Output of a DFT surrogate for possibly hypothetical materials.

Formula  Symmetry  Functional  Electron polaron binding [meV]
calcium aluminum oxide (Ca3Al4O9)  #35  ML-r²SCAN  160
S5I2O18  #67  ML-r²SCAN  256